## C40H28RuN2O6 (No. 2)
ML-r²SCAN+rVV10 results
cohesive energy per atom: 5.40 eV atom⁻¹

## intermetallic La6Au3Ti (No. 11)
ML-r2SCAN results
cohesive energy per atom: 4.38 eV atom⁻¹

## intermetallic WRuPt (No. 62)
ML-r2SCAN results
cohesive energy per atom: 6.81 eV atom⁻¹

## La3MgRhTi2Zn2 (No. 38)
ML-r2SCAN results
cohesive energy per atom: 3.76 eV atom⁻¹

## NaHfO2F (No. 123)
ML-r²SCAN+rVV10 results
cohesive energy per atom: 6.31 eV atom⁻¹

## Ca8SbPbSe6 (P-6m2)
ML-r²SCAN+rVV10 results
cohesive energy per atom: 4.36 eV atom⁻¹

## YAg2Ge2 (yttrium silver germanide) (No. 5)
ML-r2SCAN results
cohesive energy per atom: 3.89 eV atom⁻¹

## Y3Nb2GaSe6 (yttrium niobium gallium selenide) (No. 10)
ML-r²SCAN+rVV10 results
cohesive energy per atom: 5.30 eV atom⁻¹